Estimates, from a fitted model

Columns: ML-estimated volume per atom [Å³/atom]; ML-estimated Debye temperature [K]; ML-estimated compression modulus [GPa]; ML-estimated enthalpy of formation ΔH_f [eV atom⁻¹]
NaCd2HS2O7: 12.93 311 47.3 -1.52
KTi2Ru2C4Cl2O24: 15.81 299 24.8 -1.38
Pt2Yb11Se8: 24.8 217 66 -1.92
AgH2SeIO3: 15.65 176 24.3 -0.68
Al4Pr5Br4: 26.1 247 54 -1.26
TiNa3F7 [P4/mbm]: 13.17 381 35.7 -3.30
IrCuZnCl2O3: 16.02 236 58 -1.06
CuNbNa2S4: 24.2 221 22.5 -1.07
Ni2K3Cl9: 24.7 199 16.8 -1.47
Ba0.96Sr0.04Ni2As2 [I4/mmm]: 20.1 233 64 -0.72
AuIN2H6C3O: 13.31 176 11.1 -0.15
Ir0.9987Fe0.0013O2: 10.60 442 300 -0.85
TiRuSn [Pnma]: 17.56 320 155 -0.51
K0.5Rb0.5NaNbOF5: 15.87 285 30.1 -3.15
ZnCaSi2: 19.81 431 68 -0.35
Cs1.6K0.4ZrCu3F12: 16.36 254 28.3 -2.75
Mo2Ba2CO6: 13.66 398 130 -2.33
Si3H5Au7S7: 18.23 155 27.3 -0.21
BiCoO4: 11.44 404 162 -1.06
In2KMnF6: 16.35 268 47.6 -2.61
Sc2H3C5O2 [P21/c]: 11.20 414 39.9 -0.91
WRb3Se3IS: 35.5 124 13.3 -1.12
RhSiIr: 13.25 323 255 -0.66
Eu2H3Br: 17.41 253 33.3 -1.17
ScO2 [P1]: 10.69 677 194 -3.31
VGdSe2O: 18.23 274 93 -2.08
InZn2Lu: 19.48 260 78 -0.42
GaNb3O9: 11.71 493 173 -2.72
Sn3Al4MnEuLi3: 20.0 290 53 -0.35
Hg0.8I0.2: 29.2 81.9 24.5 -0.15
ReH5Si5FNO4: 13.37 330 24.8 -1.44
NaCsH4SO5: 13.12 271 21.7 -1.46